* Cr(110) on Na2O(111) (antifluorite structure): ML-r2SCAN+rVV10 with HSE06 band edges Ec − EF at the interface 2.5 eV
* Pd (111) in contact with rock salt-type LiF (001): ML-r2SCAN+rVV10 with HSE06 band edges Ec − EF at the interface 6.6 eV
* Ga (010) in contact with rock salt-type KBr (110): ML-r2SCAN+rVV10 with HSE06 band edges Ec − EF at the interface 2.4 eV
* Sn (100) in contact with thortveitite-type Sc2Si2O7 (111): ML-r2SCAN+rVV10 with HSE06 band edges Ec − EF at the interface 2.2 eV
* Au (111) in contact with K2NiF4-type Sr2TiO4 (001): ML-r2SCAN+rVV10 with HSE06 band edges Ec − EF at the interface 2.1 eV
* Pd (001) in contact with rutile-type SnO2 (101): ML-r2SCAN+rVV10 with HSE06 band edges Ec − EF at the interface 0.3 eV
* La (111) in contact with thortveitite-type Sc2Si2O7 (110): ML-r2SCAN+rVV10 with HSE06 band edges Ec − EF at the interface 1.2 eV
* Au (001) in contact with K-terminated cubic perovskite-type KMgF3 (001): ML-r2SCAN+rVV10 with HSE06 band edges Ec − EF at the interface 6.0 eV
* Ta(110) on PbO(001) (litharge structure): ML-r2SCAN+rVV10 with HSE06 band edges Ec − EF at the interface 0.5 eV
* Ag (111) in contact with valentinite-type Sb2O3 (100): ML-r2SCAN+rVV10 with HSE06 band edges Ec − EF at the interface 1.0 eV
* Be(0001) on CaZrO3(001) (orthorhombic perovskite structure): ML-r2SCAN+rVV10 with HSE06 band edges Ec − EF at the interface 1.5 eV
* Ag(111) on K-ended KMgF3(001) (cubic perovskite structure): ML-r2SCAN+rVV10 with HSE06 band edges Ec − EF at the interface 5.5 eV
* TiN (001) in contact with monoclinic tungsten trioxide-type WO3 (010): ML-r2SCAN+rVV10 with HSE06 band edges Ec − EF at the interface -0.1 eV
* Re (0001) in contact with B-type pentoxide-type Ta2O5 (110): ML-r2SCAN+rVV10 with HSE06 band edges Ec − EF at the interface 1.6 eV
* Cu3Au(111) on LiF(110) (rock salt structure): ML-r2SCAN+rVV10 with HSE06 band edges Ec − EF at the interface 6.2 eV
* Zr (0001) in contact with B-type pentoxide-type Nb2O5 (111): ML-r2SCAN+rVV10 with HSE06 band edges Ec − EF at the interface 0.3 eV
* Ir (001) in contact with rutile-type ZnF2 (110): ML-r2SCAN+rVV10 with HSE06 band edges Ec − EF at the interface 2.2 eV
* Cd (0001) in contact with cubic perovskite-type KMgF3 (110): ML-r2SCAN+rVV10 with HSE06 band edges Ec − EF at the interface 3.1 eV
* NiAl (110) in contact with β-NaFeO2-type LiGaO2 (010): ML-r2SCAN+rVV10 with HSE06 band edges Ec − EF at the interface 1.3 eV
* Ni (001) in contact with BN (0001) (layered boron nitride type): ML-r2SCAN+rVV10 with HSE06 band edges Ec − EF at the interface 2.8 eV
* CuZn(110) on HfSiO4(100) (zircon structure): ML-r2SCAN+rVV10 with HSE06 band edges Ec − EF at the interface 2.6 eV
* Hf(0001) on C(111) (diamond structure): ML-r2SCAN+rVV10 with HSE06 band edges Ec − EF at the interface 4.0 eV
* Re(0001) on Ga2O3(010) (β-gallia structure): ML-r2SCAN+rVV10 with HSE06 band edges Ec − EF at the interface 0.9 eV
* Al (111) in contact with thortveitite-type Y2Si2O7 (111): ML-r2SCAN+rVV10 with HSE06 band edges Ec − EF at the interface 1.8 eV